Compound; Symmetry; System; Functional; Remark; Acceptor level (-/0) above E_v [eV]
InWO3; C2/c; N on O's site; ML-r2SCAN with HSE06 band edges; further charges may be stable; 0.30
SnO2; P42/mnm; N on O's site; ML-r2SCAN with HSE06 band edges; further charges may be stable; 2.54